amorphous SiO2/HfO2 with an oxide layer of 50% Nb and 50% Tl by ML-r2SCAN (remark: a learned potential made the glass; this method failed a lab check; the HfO2 is largely crystalline) => ΔV_th -0.640 V
stack with a mixed oxide of aluminum (50%) and tellurium (50%) between amorphous SiO2 and amorphous HfO2 by ML-r2SCAN (remark: a learned potential made the glass; this method failed a lab check; the HfO2 is largely crystalline) => ΔV_th -0.374 V
stack with a mixed oxide of scandium (75%) and europium (25%) between amorphous SiO2 and amorphous HfO2 by ML-r2SCAN (remark: a learned potential made the glass; this method failed a lab check; the HfO2 is largely crystalline) => ΔV_th -0.186 V
stack with a mixed oxide of barium (50%) and scandium (50%) between amorphous SiO2 and amorphous HfO2 by ML-r2SCAN (remark: a learned potential made the glass; this method failed a lab check; the HfO2 is largely crystalline) => ΔV_th -0.869 V
stack with a mixed oxide of lutetium (75%) and barium (25%) between amorphous SiO2 and amorphous HfO2 by ML-r2SCAN (remark: a learned potential made the glass; this method failed a lab check; the HfO2 is largely crystalline) => ΔV_th -0.580 V
stack with a mixed oxide of tantalum (75%) and lutetium (25%) between amorphous SiO2 and amorphous HfO2 by ML-r2SCAN (remark: a learned potential made the glass; this method failed a lab check; the HfO2 is largely crystalline) => ΔV_th -0.084 V
stack with a mixed oxide of tin (75%) and strontium (25%) between amorphous SiO2 and amorphous HfO2 by ML-r2SCAN (remark: a learned potential made the glass; this method failed a lab check; the HfO2 is largely crystalline) => ΔV_th -0.348 V
stack with a mixed oxide of rubidium (75%) and lanthanum (25%) between amorphous SiO2 and amorphous HfO2 by ML-r2SCAN (remark: a learned potential made the glass; this method failed a lab check; the HfO2 is largely crystalline) => ΔV_th -1.813 V
stack with a mixed oxide of indium (50%) and protactinium (50%) between amorphous SiO2 and amorphous HfO2 by ML-r2SCAN (remark: a learned potential made the glass; this method failed a lab check; the HfO2 is largely crystalline) => ΔV_th -0.138 V
stack with a mixed oxide of vanadium (75%) and magnesium (25%) between amorphous SiO2 and amorphous HfO2 by ML-r2SCAN (remark: a learned potential made the glass; this method failed a lab check; the HfO2 is largely crystalline) => ΔV_th -0.198 V
amorphous SiO2/HfO2 with an oxide layer of 75% Na and 25% Rb by ML-r2SCAN (remark: a learned potential made the glass; this method failed a lab check; the HfO2 is largely crystalline) => ΔV_th -1.846 V
stack with a mixed oxide of phosphorus (50%) and magnesium (50%) between amorphous SiO2 and amorphous HfO2 by ML-r2SCAN (remark: a learned potential made the glass; this method failed a lab check; the HfO2 is largely crystalline) => ΔV_th -0.331 V
amorphous SiO2/HfO2 with an oxide layer of 50% Rb and 50% Y by ML-r2SCAN (remark: a learned potential made the glass; this method failed a lab check; the HfO2 is largely crystalline) => ΔV_th -1.264 V
amorphous SiO2–HfO2 dielectric stack whose germanium oxide interlayer contains 3.6×10¹⁴ cations per square centimetre by ML-r2SCAN (remark: a learned potential made the glass; this method failed a lab check; the HfO2 is largely crystalline) => ΔV_th -0.060 V
stack with a mixed oxide of tantalum (75%) and mercury (25%) between amorphous SiO2 and amorphous HfO2 by ML-r2SCAN (remark: a learned potential made the glass; this method failed a lab check; the HfO2 is largely crystalline) => ΔV_th -0.520 V
stack with a mixed oxide of calcium (75%) and vanadium (25%) between amorphous SiO2 and amorphous HfO2 by ML-r2SCAN (remark: a learned potential made the glass; this method failed a lab check; the HfO2 is largely crystalline) => ΔV_th -0.661 V